In place of calculations or measurements, all entries below give a machine-learned model's estimate of what the named method would yield. Some random noise has been added.

Going by ML-predicted hybrid DFT (HSE06), the binding energy (positive if they attract) (between neutral defects) for Se on As's site next to interstitial B in zinc-blende GaAs (F-43m) should be 0.86 eV.
Within the ML-predicted hybrid DFT (HSE06) approximation, the binding energy Eb for neutral pair from neutral constituents (> 0 is attractive) for a pair made of a carbon-for-arsenic substitution and a chlorine-for-arsenic substitution (CAs–ClAs) in aluminum arsenide takes the value about 2.0 eV.
Applied to the Mg-on-Si substitution at the boundary between Si (111) and a film of Cu (remark: an idealized interface), ML-predicted DFT (r2SCAN) gives the segregation energy (final minus initial energy as the dopant leaves the semiconductor interior for the best interface site) as -3.0 eV.
What does ML-predicted r²SCAN+rVV10 give for the relaxed work of separation of Ti-terminated 211 MAX-type Ti₂GaC (0001) covered first with 10.3 F atoms per square nanometre and then with Sn (100) (remark: this method has passed no lab check, and failed one on pairs that react)? about 0.5 J/m2.
The predicted minimum segregation energy (interface minus semiconductor interior, at the most favourable site) for Zn at a site normally held by Ge at the Ge (110) face beneath a layer of EuSi₂ (remark: an idealized interface), using ML-predicted DFT (r2SCAN), is -0.8 eV.
Our ML-predicted hybrid DFT (HSE06) estimate of the complex binding energy for neutral defects (positive means attraction) for a defect pair of Ti in an interstitial position and the La vacancy in A-La<sub>2</sub>O<sub>3</sub> is 8.5 eV.
Question: For substitutional Pt on the W site as a nearest neighbour of an extra Au atom on the monolayer in WSe₂ monolayer (remark: all defects neutral), what is the binding energy in ML-predicted hybrid DFT (HSE06)? Answer: about 1.4 eV.
Modelling one Al atom in an interstitial position at the IrO₂/Si (111) interface (remark: an idealized interface) with ML-predicted DFT (r2SCAN), one finds that the segregation energy is -4.2 eV.
The predicted binding energy (energy released on pairing) for neutral defects for Li in an interstitial position next to substitutional F on the Ge site in zinc blende Si0.5Ge0.5 (alloy in an ordered configuration), using ML-predicted hybrid DFT (HSE06), is about 1.5 eV.
